ML estimates for possibly hypothetical materials.

We ran an ML model of the study of adsorption in HSE06 (starting from r2SCAN's structures) on the (131) surface of orthorhombic ThAuZn2 in Cmcm and found that its HSE06 adsorption energy of COOH is -1.9 eV. When cubic yttrium phosphide (100) on a chalcopyrite magnesium germanium arsenide (100) substrate is calculated with ML-r2SCAN+rVV10 (remark: this method failed a lab check), the work per unit area to separate the interface into two free surfaces is 0.9 J/m^2. We ran ML-HSE06+SOC on the aluminum arsenide/gallium phosphide interface, pseudomorphic on Al0.9375Ga0.0625P(001) (remark: this method failed a lab check) and found that its valence-band offset (AlAs minus GaP) is 0.1 eV. We ran ML-RPBE on the (001) surface of orthorhombic Hf2Zn3Al in Pmm2 and found that its CO adsorption energy (RPBE) is -1.9 eV.